Machine-learning estimates, not calculations

According to estimated HSE06, the Be–Be complex (Be(Hf)–Be(Hf)) in ordered Hf0.5Zr0.5O2 (space group Pc) (long-range-ordered alloy) has an E_b (energy cost of separating the pair) for Be(Hf)^0 + Be(Hf)^0 ⇌ (Be(Hf)–Be(Hf))^0 of 2.16 eV. At the surrogate HSE06 level, Mo on Ga's site next to interstitial Li in beta-Ga2O3 (space group C2/m) shows an E_b (energy cost of separating the pair) for Mo(Ga)^3+ + Li(i)^+ ⇌ (Mo(Ga)–Li(i))^4+ of -1.01 eV.